Learned estimates of DFT results for real and hypothetical materials (not first-principles results).

ML-DD-r2SCANH with spin-orbit coupling run on Y3CuSnS7 (space group P6_3, no. 173) finished: excess of the least direct gap over the band gap by DD-r2SCANH = 0.01 eV
ML-DD-r2SCANH with spin-orbit coupling run on SrCa4SnB4S12 (space group Pm) finished: excess of the least direct gap over the band gap by DD-r2SCANH = 0.07 eV
ML-DD-r2SCANH with spin-orbit coupling run on BeAlSbTe (space group R3m, no. 160) finished: excess of the least direct gap over the band gap by DD-r2SCANH = 0.51 eV
ML-DD-r2SCANH with spin-orbit coupling run on SrCa2Ga2N4 (space group Cc, no. 9) finished: excess of the least direct gap over the band gap by DD-r2SCANH = 0.00 eV